crystal  symmetry  case  method  remark  result
ScAl<sub>3</sub>O<sub>6</sub>  No. 2  scandium-on-aluminum antisite  an ML model of the study of a defect (r2SCAN, against HSE06's band edges, with one trapped carrier's self-interaction removed)  further charges may be stable  defect formation energy (DFE) with E<sub>F</sub> at the center of the band gap, under defect-favoring growth conditions 0.57 eV
LiInO<sub>2</sub> (lithium indate)  No. 14  vacancy on the indium sublattice, in the growth that favours it most  ML-r2SCAN with HSE06 band edges  further charges may be stable  defect formation enthalpy with the Fermi energy at midgap 5.02 eV
NaCuHf<sub>2</sub>Se<sub>5</sub>  No. 63  sodium-on-copper antisite, in the growth that favours it most  ML-r2SCAN with HSE06 band edges  further charges may be stable  defect formation enthalpy with the Fermi energy at midgap 1.30 eV
Ge<sub>2</sub>N<sub>3</sub>H  No. 36  bismuth-for-hydrogen substitution, in the growth that favours it most  ML-r2SCAN+rVV10 with HSE06 band edges  further charges may be stable  defect formation enthalpy with the Fermi energy at midgap 2.65 eV
BaGeSiS<sub>4</sub>  No. 11  fluorine-for-sulfur substitution, in the growth that favours it most  ML-r2SCAN+rVV10 with HSE06 band edges  further charges may be stable  defect formation enthalpy with the Fermi energy at midgap 1.12 eV
Ca<sub>2</sub>Al<sub>2</sub>O<sub>5</sub> (C2A)  No. 69  copper in an interstitial position, in the growth that favours it most  ML-r2SCAN with HSE06 band edges  further charges may be stable  defect formation enthalpy with the Fermi energy at midgap 2.68 eV
C20H32O6  C2  H vacancy, in the growth that favours it most  ML-r2SCAN with HSE06 band edges  further charges may be stable  defect formation enthalpy with the Fermi energy at midgap 1.50 eV
C<sub>6</sub>O<sub>2</sub>F<sub>4</sub> (tetrafluorobenzoquinone)  No. 14  boron-for-carbon substitution  an ML model of the study of a defect (r2SCAN+rVV10, against HSE06's band edges)  further charges may be stable  defect formation energy (DFE) with E<sub>F</sub> at the center of the band gap, under defect-favoring growth conditions 2.99 eV
Sb2S2Se  R-3m  S vacancy, in the growth that favours it most  ML-r2SCAN+rVV10 with HSE06 band edges  further charges may be stable  defect formation enthalpy with the Fermi energy at midgap 0.56 eV
La<sub>3</sub>Au<sub>3</sub>Bi<sub>4</sub>  No. 220  zirconium-for-lanthanum substitution, in the growth that favours it most  ML-r2SCAN+rVV10 with HSE06 band edges  further charges may be stable  defect formation enthalpy with the Fermi energy at midgap 0.88 eV
Mg2GeO4  Fd-3m  Li on Mg's site  an ML model of the study of a defect (r2SCAN, against HSE06's band edges, with one trapped carrier's self-interaction removed)  further charges may be stable  defect formation energy (DFE) with E<sub>F</sub> at the center of the band gap, under defect-favoring growth conditions 0.78 eV
Li<sub>4</sub>GeO<sub>4</sub> (lithium orthogermanate)  No. 63  aluminum-for-germanium substitution, in the growth that favours it most  ML-r2SCAN with HSE06 band edges  further charges may be stable  defect formation enthalpy with the Fermi energy at midgap -0.01 eV
SrSnO<sub>3</sub> (strontium tin oxide)  No. 140  sodium-for-strontium substitution, in the growth that favours it most  ML-r2SCAN with HSE06 band edges  further charges may be stable  defect formation enthalpy with the Fermi energy at midgap 0.92 eV
CaSc<sub>2</sub>ZrO<sub>6</sub>  No. 146  vacancy on the oxygen sublattice, in the growth that favours it most  ML-r2SCAN with HSE06 band edges  further charges may be stable  defect formation enthalpy with the Fermi energy at midgap -0.50 eV
Tl3GaO6  R-3  Fe on O's site, in the growth that favours it most  ML-r2SCAN with HSE06 band edges  further charges may be stable  defect formation enthalpy with the Fermi energy at midgap 0.64 eV
CdSe (cadmium(II) selenide)  No. 216  indium-for-cadmium substitution, in the growth that favours it most  ML-r2SCAN+rVV10 with HSE06 band edges  further charges may be stable  defect formation enthalpy with the Fermi energy at midgap -0.50 eV
MgZnGe2P4  I-4  Ge on Zn's site, in the growth that favours it most  ML-r2SCAN with HSE06 band edges  further charges may be stable  defect formation enthalpy with the Fermi energy at midgap 1.03 eV
CdGa2SiAs4  I-42m  Ga vacancy, in the growth that favours it most  ML-r2SCAN with HSE06 band edges  further charges may be stable  defect formation enthalpy with the Fermi energy at midgap 2.17 eV
Cs<sub>2</sub>CdTiSe<sub>4</sub>  No. 82  vacancy on the cesium sublattice, in the growth that favours it most  ML-r2SCAN with HSE06 band edges  further charges may be stable  defect formation enthalpy with the Fermi energy at midgap 0.29 eV
LiBaAs  No. 187  bromine in an interstitial position, in the growth that favours it most  ML-r2SCAN+rVV10 with HSE06 band edges  further charges may be stable  defect formation enthalpy with the Fermi energy at midgap 2.50 eV
Bi6ZnO7(VO4)2  C2  Bi vacancy, in the growth that favours it most  ML-r2SCAN with HSE06 band edges  further charges may be stable  defect formation enthalpy with the Fermi energy at midgap 2.17 eV
LiI (lithium iodide)  No. 216  tellurium-for-iodine substitution  an ML model of the study of a defect (r2SCAN, against HSE06's band edges)  further charges may be stable  defect formation energy (DFE) with E<sub>F</sub> at the center of the band gap, under defect-favoring growth conditions 0.87 eV
Ge2SiS6  Ibam  S vacancy, in the growth that favours it most  ML-r2SCAN+rVV10 with HSE06 band edges  further charges may be stable  defect formation enthalpy with the Fermi energy at midgap 0.99 eV
Mg<sub>3</sub>ZnO<sub>4</sub>  No. 8  lithium-for-zinc substitution, in the growth that favours it most  ML-r2SCAN with HSE06 band edges  further charges may be stable  defect formation enthalpy with the Fermi energy at midgap 0.81 eV